{"compound": "HfRh on a GaN(000-1) substrate", "method": "ML-r2SCAN with HSE06 band edges", "remark": "this method failed a lab check", "electron barrier [eV]": 0.75}
{"compound": "Ta4NiP", "space_group": "P4/nbm, #125", "system": "(111) surface plane", "method": "ML-DFT-r2SCAN", "work function [eV]": 4.07}
{"compound": "InGaBi", "space_group": "P4/nmm", "method": "ML-DFT-r2SCAN", "plasma frequency [eV]": 6.95}
{"compound": "interface between Ir(111) and zircon-structured YPO4(100)", "method": "ML-r2SCAN+rVV10 with HSE06 band edges", "electron barrier [eV]": 4.24}
{"compound": "Co4B2H", "space_group": "I-42m, #121", "method": "ML-DFT-r2SCAN", "shear modulus [GPa]": 121}
{"compound": "Sr3HfO5", "space_group": "I4/mcm", "method": "ML-r2SCANh", "formation energy [eV/atom]": -3.23}
{"compound": "CsAuC", "space_group": "C2/m, #12", "method": "ML-DFT-r2SCAN", "bulk modulus [GPa]": 26.1}
{"compound": "Ta4ScO2", "space_group": "P6_3/mmc, #194", "system": "(10-10) surface plane", "method": "ML-DFT-r2SCAN", "surface energy [J/m2]": 1.92}
{"compound": "Y2InS", "space_group": "Cmcm, #63", "method": "ML-DFT-r2SCAN", "shear modulus [GPa]": 43.3}
{"compound": "Sn", "space_group": "I41/amd", "system": "dilute Sb solute", "method": "ML-DFT-r2SCAN", "heat of solution from its element [eV]": 0.15}
{"compound": "RbLuO2(10-11)/cubic ZnS(110) heterojunction", "method": "ML-r2SCAN+rVV10 with HSE06 band edges", "valence offset (film less substrate) [eV]": -0.30}
{"compound": "FeAlN2", "space_group": "Pmc21", "system": "O on N's site, in the growth that favours it most", "method": "ML-r2SCAN with HSE06 band edges", "remark": "further charges may be stable", "formation energy with Fermi level in mid gap [eV]": 0.35}
{"compound": "melt-quenched amorphous In0.45Sn0.26Al0.18Zn0.11O1.575", "method": "ML-DFT-r2SCAN", "remark": "a learned potential made the glass", "static dielectric constant": 14.4}
{"compound": "Ca3CdZrTi3O12", "space_group": "P2, #3", "system": "zirconium-on-calcium antisite (ZrCa)", "method": "ML-r2SCAN with HSE06 band edges", "remark": "further charges may be stable", "transition level above valence band (0/-1) [eV]": 4.03}
{"compound": "BaMgIr", "space_group": "P2/m, #10", "system": "(10-2) surface plane", "method": "ML-RPBE", "adsorption energy of O by RPBE [eV]": -1.35}
{"compound": "Zn3MnSe4", "space_group": "I-42m, #121", "system": "selenium-on-manganese antisite (SeMn)", "method": "ML-r2SCAN with HSE06 band edges", "remark": "further charges may be stable", "transition level above valence band (0/-1) [eV]": 1.87}
{"compound": "Mg2Ge2Sb3P", "space_group": "C2, #5", "system": "vacancy on the antimony sublattice (VSb)", "method": "ML-DFT-HSE06", "remark": "further charges may be stable", "transition level above valence band (0/-1) [eV]": 0.36}
{"compound": "melt-quenched amorphous In0.91Al0.05Si0.04O1.52", "method": "ML-r2SCAN+rVV10", "remark": "a learned potential made the glass", "formation energy [eV/atom]": -1.90}
{"compound": "K2Li2P2O7", "space_group": "C2/c, #15", "method": "ML-DFT-r2SCAN", "formation energy [eV/atom]": -2.54}
{"compound": "Fe3Ru2Si3", "space_group": "P6_3/mcm, #193", "method": "ML-DFT-r2SCAN", "plasma frequency [eV]": 2.30}
{"compound": "film of SrCaGe(001) on tetragonal PbTiO3(100)", "method": "ML-r2SCAN+rVV10", "remark": "this method failed a lab check", "work of separation [J/m²]": 1.68}
{"compound": "LiPr2NbGa2O9", "space_group": "P-1, #2", "method": "ML-PBEsol+U", "electronic permittivity": 4.84}
{"compound": "Cu3CoS4", "space_group": "I-42m, #121", "method": "ML-DFT-r2SCAN", "plasma frequency [eV]": 3.57}
{"compound": "interface between Re(0001) and A-type sesquioxide-structured La2O3(0001)", "method": "ML-r2SCAN+rVV10 with HSE06 band edges", "electron barrier [eV]": 1.87}